Estimated by a model fitted to DFT

crystal  functional  remark  W_sep [J/m²]
TiSi₂ (010) (Cmcm) deposited on δ-NbN (100)  surrogate r2SCAN+rVV10  -  2.6
triclinic HfZrO₄ (001) [baddeleyite (001)] deposited on CaWO₄ (001)  surrogate r2SCAN+rVV10  -  2.4
YB₁₂ (111) deposited on Ir₃Si (101)  surrogate r2SCAN+rVV10  -  5.3
FeNi₃ (110) deposited on Co₂FeAl (111)  surrogate r2SCAN+rVV10  -  5.3
NiSb (10-11) deposited on CuGaO₂ (01-12)  surrogate r2SCAN+rVV10  this method failed a lab check: work of separation  1.2
C2/m Nb2Se(001) on R-3m Pt3Te4(0001)  surrogate r2SCAN+rVV10  -  0.7
PtGe₂ (010) deposited on MnPt (001)  surrogate r2SCAN+rVV10  -  3.3
Ni₃Si (110) deposited on Dy (10-11)  surrogate r2SCAN+rVV10  -  4.1
Co₂B (101) deposited on AuZn (110)  surrogate r2SCAN+rVV10  -  3
Im-3m V(100) on C2/c Ba2ZnO3(001)  surrogate r2SCAN+rVV10  this method failed a lab check: work of separation  1.5
P63/mmc K3P(10-10) on R-3m CuRhO2(10-14)  surrogate r2SCAN+rVV10  -  1.7
LaNi₂ (111) deposited on Pt₂B (0001)  surrogate r2SCAN+rVV10  -  3.5
InF₃ (0001) deposited on Si₂N₂O (010)  surrogate r2SCAN+rVV10  -  1.8
LaS (100) deposited on Sr₂Ge (001)  surrogate r2SCAN+rVV10  this method failed a lab check: work of separation  0.8
film of Ce (111) on Sn-terminated Zr₂SnC (0001)  surrogate r2SCAN+rVV10  this method has passed no lab check, and failed one on pairs that react  2.8
Ca(001) on YSi(111) (CrB structure)  surrogate r2SCAN+rVV10  this method has passed no lab check, and failed one on pairs that react  1.3
RbLuS₂ (0001) deposited on rhombohedral Al₂O₃ (0001)  surrogate r2SCAN+rVV10  -  0.5
Ir(111) on In2O3(11−20) (corundum structure)  surrogate r2SCAN+rVV10  this method failed a lab check: a work of adhesion's change between two substrates  1.7
HfH₂ (112) deposited on δ-NbN (100)  surrogate r2SCAN+rVV10  -  2.6
P4/mmm FePt(001) on P4/mmm TiAlN2(001) [rock salt (100)]  surrogate r2SCAN+rVV10  -  2.8
film of Ir (001) on TaC (001)  surrogate r2SCAN+rVV10  this method has passed no lab check, and failed one on pairs that react  4.2
Au (111) deposited on Ca₂ZnN₂ (001)  surrogate r2SCAN+rVV10  this method failed a lab check: work of separation  1.1
Fm-3m Al(110) on R-3m PtCoO2(11-20)  surrogate r2SCAN+rVV10  -  3.3
Zr₂Ni (101) deposited on TaRu (111)  surrogate r2SCAN+rVV10  -  4.6
rhombohedral MoS₂ (0001) deposited on rhombohedral LaAlO₃ (0001)  surrogate r2SCAN+rVV10  -  0.4
TlInS₂ (10-12) deposited on NaMgF₃ (001)  surrogate r2SCAN+rVV10  -  0.5
Fm-3m Ag(110) on P6/mmm NbB2(0001)  surrogate r2SCAN+rVV10  -  3
Ag₂F (10-10) deposited on ZrGeTe₄ (010)  surrogate r2SCAN+rVV10  this method failed a lab check: work of separation  0.7
I41/amd HfSiO4(101) on P21/m HfSe3(001)  surrogate r2SCAN+rVV10  -  0.5
Im-3m Na(100) on P4/mmm TaRu(101)  surrogate r2SCAN+rVV10  -  1.4
film of Sn (100) on IrO₂ (101)  surrogate r2SCAN+rVV10  this method has passed no lab check, and failed one on pairs that react  2.1
Ca₃Ti₂O₇ (100) deposited on BaI₂ (100)  surrogate r2SCAN+rVV10  -  0.3